a-Hf₇₆Ta₁₄B₁₀ by ML-r2SCAN (remark: a learned potential made the glass; the modulus is about 15% above a fully relaxed glass's) → Young's modulus E 101 GPa
amorphous Se69N21B10 at 2.387 g/cm³ by ML-r2SCAN+rVV10 (remark: a learned potential made the glass) → Young's modulus E 30 GPa